Estimates, from a fitted model

# ML-estimated thermal conductivity k [W/(m K)]; ML-estimated Young's modulus [GPa]; ML-estimated coefficient of thermal expansion [10⁻⁶/K]; ML-estimated formation enthalpy [eV/at.]
NiSb2Se4 | 1.04 39.3 15.7 -0.30
Cs3MnTe2AsSe3 | 0.53 20.2 27.5 -0.89
PbSe0.97S0.03 | 1.59 67 19.6 -0.50
AgBiO2 | 1.75 53 9.6 -0.85
TiI2Cl6 | 0.85 14.8 30.3 -1.04
Hf0.62Y0.38O1.926 | 2.64 242 7.8 -3.88
Sr10AlSn4SbP12 | 1.05 69 12.8 -0.98
AgBSe2 | 1.03 54 8.7 -0.17
Yb0.0198MgFe0.0002SiN2O0.03 | 19.3 271 4.2 -1.42
Ca4Nd3GdO10 [Cm, #8] | 1.36 153 10.6 -3.53
SrSe3 | 1.16 53 17.2 -1.15
Mn0.75Mg0.25O2H2 | 2.99 88 15.5 -1.58
YOSi | 5.5 167 9.3 -2.41
RhInTe2 | 3.34 63 12.2 -0.43
BaSrBiSe3F | 0.67 57 18.3 -1.95
Sn1.79Pb1.21O4 | 2.73 71 11.9 -1.58
Cs3PbBr5 | 0.307 14.3 37.8 -1.69
V2PdO6 | 7.4 90 10.6 -1.95
Hf3Sb4Pd3 | 2.33 138 11.5 -0.75
Ba2CaO3 | 1.97 114 15.0 -3.00
N2HfSO6 | 3.03 54 14.0 -1.55
Yb3NbO7 | 1.59 197 9.0 -3.53
Zn0.72Be0.28Se | 5.4 87 8.3 -0.89
Mg0.94Sb0.06 | 53 50 24.1 -0.08
MgSnAs2 [I-42d, #122] | 5.5 60 4.7 -0.37
HBiSeO | 1.07 52 18.7 -0.71
GdSeNiO | 3.24 98 13.6 -2.05
Zr3Cd4S10 | 1.43 63 9.5 -1.28
La6TeAs5 | 2.06 95 11.4 -1.72
NbCu3S3.93Se0.07 | 3.82 62 11.5 -0.71
Li2SiHgTe4 [I-42m, #121] | 1.00 28.8 13.2 -0.52
Fe2.8Ca0.2OsO7 | 5.4 199 7.5 -1.61